Calculated results with some random noise added

Calculations on Ba on Hf's site next to a vacancy of O in monoclinic HfO2 in P21/c with approximate HSE06 (remark: the host may rearrange around Ba_Hf(0)) yield a binding energy (energy released on pairing) for neutral pair from neutral constituents of 7.34 eV.
With approximate HSE06, we obtain for the C_Ga-Zn_Ga complex in gallium nitride a binding energy (energy released on pairing) for C_Ga^+ + Zn_Ga^0 -> (C_Ga-Zn_Ga)^+ of 1.18 eV.